Estimated by a model fitted to DFT

[ML-estimated HSE06] bixbyite In2O3 (space group Ia-3), Ga on O's site next to Zn on In's site: E_bind (Fermi energy at mid-gap, positive = bound) = 3.28 eV
[estimated HSE06] diamond-cubic Ge (space group Fd-3m), Ga on Ge's site next to interstitial O: E_bind (neutral defects, positive = bound) = 0.12 eV